Estimated by a model fitted to DFT

P4$_2$/mnm MgSb$_2$O$_6$ (100)/Pnma BeAl$_2$O$_4$ (010) junction by ML-r2SCAN+rVV10 => work of separation 1.38 J/m²